Surrogate-model predictions

- hexagonal tantalum disulfide (0001) deposited on titanium disilicide (111) (Fddd): estimated r2SCAN+rVV10 work of separation 0.9 J/m²
- perovskite Ti3AlN(110) deposited on cubic sodium chloride (100): estimated r2SCAN+rVV10 (remark: this method failed a lab check: work of separation) work of separation 1 J/m²
- tetragonal iron platinum (101) deposited on cubic ScNiSb(110): estimated r2SCAN+rVV10 (remark: this method failed a lab check: work of separation) work of separation 2.8 J/m²
- pyrite-type palladium diantimonide (100) deposited on cubic zinc sulfide (110): estimated r2SCAN+rVV10 (remark: this method failed a lab check: work of separation) work of separation 0.5 J/m²
- hcp lutetium(0001) deposited on cubic scandium dodecaboride (111): estimated r2SCAN+rVV10 work of separation 5.3 J/m²
- CuZn(110) coating on C-terminated antiperovskite-type Ti3AlC(111): estimated r2SCAN+rVV10 (remark: this method has passed no lab check, and failed one on pairs that react) work of separation 3.1 J/m²
- B2 TbMg(110) deposited on hexagonal cobalt(0001): estimated r2SCAN+rVV10 work of separation 3.2 J/m²
- cubic LaRh2(111) deposited on oP10-CrB4(001): estimated r2SCAN+rVV10 work of separation 3.2 J/m²
- cubic LaPd3(100) deposited on tetragonal V3B2(201): estimated r2SCAN+rVV10 work of separation 3.9 J/m²
- cubic rubidium iodide (100) deposited on trigonal magnesium iodide (0001): estimated r2SCAN+rVV10 work of separation 0.2 J/m²
- P63/mmc Sr(10-10) on P63/mmc Ru2B3(10-12): estimated r2SCAN+rVV10 work of separation 2.7 J/m²
- cubic LaRu2(100) deposited on cubic lanthanum(111): estimated r2SCAN+rVV10 work of separation 3 J/m²